- Mn$_{4}$Ca$_{3}$LuO$_{12}$ [No. 204]: ML-r2SCAN+U permittivity at 633 nm (ε2) 2
- CeOF [P4/nmm], at 300 K: ML-r2SCAN frequency below which heat is carried (50%) 79 cm-1